# Predictions of a model fitted to DFT (not first-principles results)

With ML-r2SCAN, we obtain for tetragonal K9Zn5TlSe5 (I-4) a r2SCAN electronic dielectric constant of 5.31.